Estimated by a model fitted to DFT

| Formula | Space group | System | Theory | Remark | Transition level above valence band (+1/0) [eV] |
|---|---|---|---|---|---|
| monoclinic HfO2 | P21/c | Nb on Hf's site next to interstitial Cr | estimated HSE06 | shallow levels aren't counted | 3.75 |